Within ML-r2SCAN + spin-orbit coupling, RuGaAl [Fdd2] is found to have a valence-band spin-splitting energy of 0.45 meV. Within ML-r2SCAN shifted to the HSE06 gap, Na2ZnU2S6 [C2/m] is found to have a refractive index n (λ = 589 nm) of 2.54. Within ML-r2SCAN+rVV10, RbUOBr4 [C2/m] is found to have a maximum integrated spin magnetization within an atomic sphere of 0.89 μ_B. Within ML-DFT (r2SCAN), NbMn2Ni9 [P4/mmm] is found to have a modulus of elasticity in tension of 254 GPa. Within ML-r2SCAN+rVV10, F-43m YPtSb(110) on Fd-3m Si(100), fit 4 is found to have a minimum distance across the interface d_min of 2.38 Å. Nb2VSe2Ru4 [C2/m] was studied in ML-r2SCAN+rVV10, where its maximum on-site magnetic moment equals 0.79 μ_B. Within ML-DFT (r2SCAN), Rh2MoRu5B2 [P4/mbm] is found to have a reflectivity at 550 nm of 66.3 %. Within ML-DFT (r2SCAN), RbAgHfF6 [P-31c] is found to have a high-frequency edge of the phonon DOS of 549 cm-1.